| formula | method | remark | separation work [J/m2] |
|---|---|---|---|
| matlockite-type BaHCl(001)/cubic TaIr3(111) interface | ML-r2SCAN+rVV10 | this method failed a lab check | 0.96 |